Machine-learning estimates, not calculations

Q: What does surrogate r2SCAN give for Cd migration by the vacancy mechanism in SiC (P63mc) (4H, on Si's site, paired with a vacancy of Si, charge +2)?
A: The long-range migration barrier is 4.07 eV.

Q: What does ML-predicted r2SCAN give for Re_int carrying total charge +1 in TiO2 (I41/amd) (anatase)?
A: The migration barrier is 1.9 eV.